# Output of a DFT surrogate for materials that may not exist (not first-principles results)

Task: estimate the ML-r2SCAN result for the (103) tetragonal Ir₂NbGa surface [P4/mmm, tetragonal].
Answer: vacuum work function 4.7 eV

Q: What does ML-PBEsol give for the (010) orthorhombic ZrMg surface [Cmcm, orthorhombic]?
A: The vacuum work function is 3.7 eV.

Q: What does ML-r2SCAN give for the (100) monoclinic ZrSnSe₄ surface [P2/m, monoclinic]?
A: The vacuum work function is 5.8 eV.

Task: estimate the ML-r2SCAN result for the (110) surface of Sc5Nb2C5 [I4/mmm].
Answer: vacuum work function 3.5 eV

Task: estimate the ML-r2SCAN result for the (110) cubic CaMgAu₄ surface [F4̄3m, cubic].
Answer: vacuum work function 4.1 eV

Task: estimate the ML-r2SCAN result for the (061) surface of AlTi8 [Cmcm].
Answer: vacuum work function 4.0 eV

Task: estimate the ML-r2SCAN result for the (0001) trigonal GdZn₉Cu₂Ge₃ surface [P3̄1m, trigonal].
Answer: vacuum work function 4.3 eV

Task: estimate the ML-r2SCAN+rVV10 result for the (110) surface of La5TaN5 [C2/m].
Answer: vacuum work function 2.5 eV

Q: What does ML-r2SCAN give for the (001) monoclinic SrGaAl surface [C2/m, monoclinic]?
A: The vacuum work function is 2.6 eV.

Q: What does ML-r2SCAN give for the (310) surface of InZrCu [C2/m]?
A: The vacuum work function is 4.1 eV.

Q: What does ML-r2SCAN give for the (101̄7) rhombohedral Hf₂LaFe₉ surface [R3̄m, rhombohedral]?
A: The vacuum work function is 3.5 eV.

Task: estimate the ML-r2SCAN result for the (001) monoclinic CaPd₃Ge₂ surface [C2/m, monoclinic].
Answer: vacuum work function 2.9 eV